Estimates, from a fitted model

For each compound: ML-estimated Debye temperature [kelvin]; ML-estimated thermal conductivity [W/(cm K)]; ML-estimated bulk modulus [GPa]
Sr3Se4, 226 0.012 41.9
LaMnPd, 177 0.058 67
CaFe4Sb3, 264 0.042 69
NbMnBi3, 143 0.036 57
GdSi2Ni10, 409 0.16 186
HoI, 170 0.015 35.7
DyGeSi, 325 0.18 87
ZrTi2Ni2Sb4Pd2, 315 0.030 110